These calculated values have been blurred a little, so none is exact

## AlAs, diffusion of the Sb_As-Vac_As complex, charge state +1
approximate DFT-HSE06 results
remark: The lowest form's or the saddle's largest moves, in the smaller cell and then in HSE06, add up to over 0.8 Å, so HSE06's value is less sure
migration barrier in all three dimensions: 3.28 eV

## Si, Ge diffusing interstitially, charge state +2
approximate DFT-r2SCAN results
remark: In r2SCAN, at the highest saddle, a mostly empty level lies below the host's valence edge, so the defect may not quite hold this charge there
migration barrier in all three dimensions: 1.25 eV

## bixbyite In₂O₃ in Ia-3, cubic, diffusion of the Ga_In-Vac_In complex, charge state -3
approximate DFT-HSE06 results
migration barrier in all three dimensions: 1.44 eV

## Co in P63/mmc, Au migration by the vacancy mechanism, hcp, on Co's site, paired with a vacancy of Co
approximate DFT-r2SCAN results
migration barrier in all three dimensions: 0.97 eV

## W in Im-3m, Al migration by the vacancy mechanism, bcc, on W's site, paired with a vacancy of W
approximate DFT-r2SCAN results
migration barrier in all three dimensions: 2.23 eV

## hexagonal La₂O₃ in P-3m1, trigonal, diffusion of the N_O-Vac_O complex, charge state +1
approximate DFT-r2SCAN results
E_m in the (0 0 1) plane: 0.81 eV

## AlN, Ar diffusing interstitially, charge state 0
approximate DFT-r2SCAN results
remark: r2SCAN's barrier changed by +0.46 eV from the smaller supercell to the larger, so it may not be converged in the cell's size
E_m in the (0 0 1) plane: 1.08 eV

## InP in F-43m, La migration by the vacancy mechanism, zinc-blende, on In's site, paired with a vacancy of In, charge -3
approximate DFT-HSE06 results
remark: The r2SCAN search in 216 sites also met a path whose top is at only about 1.9 eV
migration barrier in all three dimensions: 1.73 eV

## diamond-cubic C in Fd-3m, cubic, diffusion of the In_C-Vac_C complex, charge state -2, unpaired electrons: 1
approximate DFT-r2SCAN results
remark: r2SCAN's barrier changed by -0.86 eV from the smaller supercell to the larger, so it may not be converged in the cell's size
migration barrier in all three dimensions: 9.89 eV

## bixbyite O₃Sc₂ in Ia-3, cubic, Cu diffusing interstitially, charge state +2, unpaired electrons: 1
approximate DFT-r2SCAN results
migration barrier in all three dimensions: 0.28 eV

## β-Ga₂O₃ in C2/m, monoclinic, La diffusing interstitially, charge state +3
approximate DFT-r2SCAN results
remark: r2SCAN's barrier changed by +0.32 eV from the smaller supercell to the larger, so it may not be converged in the cell's size; In r2SCAN a form with the displaced host atom further from the guest, or the host further rearranged, lies up to 0.8 eV below the lowest compact form; The r2SCAN search in 90 sites also met a path whose top is at only about 1.1 eV
energy barrier for migration along [0 1 0]: 1.61 eV

## Al in Fm-3m, Zr migration by the vacancy mechanism, fcc, on Al's site, paired with a vacancy of Al
approximate DFT-r2SCAN results
migration barrier in all three dimensions: 1.04 eV

## GaN, As diffusing interstitially, charge state -1
approximate DFT-HSE06 results
remark: In r2SCAN a form with the displaced host atom further from the guest, or the host further rearranged, lies up to 0.3 eV below the lowest compact form
E_m in the (0 0 1) plane: 1.57 eV

## zircon-type O₄SiZr in I4₁/amd, tetragonal, diffusion of the Cl_O-Vac_O complex, charge state +1
approximate DFT-HSE06 results
remark: At the highest saddle the closed shell isn't the lowest electronic state
migration barrier in all three dimensions: 4.5 eV

## HfSiO4 in I41/amd, Zr migration by the interstitial mechanism, zircon-type, charge +2
approximate DFT-HSE06 results
energy barrier for migration along [0 0 1]: 0.46 eV

## orthorhombic F₃Y in Pnma, orthorhombic, N diffusing interstitially, charge state -3
approximate DFT-r2SCAN results
remark: r2SCAN's barrier changed by +0.31 eV from the smaller supercell to the larger, so it may not be converged in the cell's size
energy barrier for migration along [0 0 1]: 1.19 eV

## garnet Al₅O₁₂Y₃ in Ia-3d, cubic, Au diffusing interstitially, charge state -1
approximate DFT-HSE06 results
remark: r2SCAN's barrier changed by +0.37 eV from the smaller supercell to the larger, so it may not be converged in the cell's size; In r2SCAN a form with the displaced host atom further from the guest, or the host further rearranged, lies up to 0.9 eV below the lowest compact form
migration barrier in all three dimensions: 1.4 eV

## rhombohedral LiO₃Ta in R3c, rhombohedral, Au diffusing interstitially, charge state +3
approximate DFT-r2SCAN results
migration barrier in all three dimensions: 1.79 eV

## wurtzite BeO in P6₃mc, hexagonal, diffusion of the Na_Be-Vac_Be complex, charge state -3
approximate DFT-HSE06 results
remark: The guest and the vacancy have formal charges of one sign, so they may repel, and be kept together only by the definition
E_m in the (0 0 1) plane: 1.98 eV

## OZn, diffusion of the Ti_Zn-Vac_Zn complex, charge state 0
approximate DFT-r2SCAN results
E_m in the (0 0 1) plane: 1.34 eV

## θ-Al₂O₃ in C2/m, monoclinic, Si diffusing interstitially, charge state +4
approximate DFT-HSE06 results
remark: In r2SCAN a form with the displaced host atom further from the guest, or the host further rearranged, lies up to 0.2 eV below the lowest compact form
energy barrier for migration along [0 1 0]: 1.88 eV

## rutile GeO₂ in P4₂/mnm, tetragonal, N diffusing interstitially, charge state +1
approximate DFT-r2SCAN results
migration barrier in all three dimensions: 1.24 eV

## Au, B diffusing interstitially
approximate DFT-r2SCAN results
migration barrier in all three dimensions: 0.55 eV